Rough figures, taken from calculations and perturbed at random

crystal	symmetry	system	method	remark	result
monoclinic HfO2	-	complex of Sr substituting for Hf and interstitial F	approximate HSE06	Sr_Hf–F_i can rearrange into a lower defect; F_i can rearrange into a lower defect	complex binding energy, Sr_Hf(-2) + F_i(-1) → Sr_Hf–F_i(-3) 0.05 eV
wurtzite GaN	-	first-neighbour pair formed by Fe occupying one Ga site and the Li interstitial	approximate HSE06	-	binding energy of the 0 complex 0.22 eV
4H-SiC	-	Al on Si's site next to As on Si's site	approximate HSE06	-	binding energy at E_F = mid-gap 0.9 eV
ZB GaAs	-	complex of a Te atom occupying an As site and Te in place of one As atom	approximate HSE06	-	binding energy for E_F pinned at the valence band's top -0.32 eV
silicon	-	N-on-Si substitution with Ge at a site normally held by Si as its nearest neighbour	approximate HSE06	-	association energy for Ge_Si(0) + N_Si(-1) → Ge_Si–N_Si(-1) 0.2 eV
θ-Al2O3	C2/m	Hf_Al-V_Al pair	approximate HSE06	v_Al(-3) may not be converged	complex binding energy, Hf_Al(+1) + v_Al(-3) → Hf_Al–v_Al(-2) 2.1 eV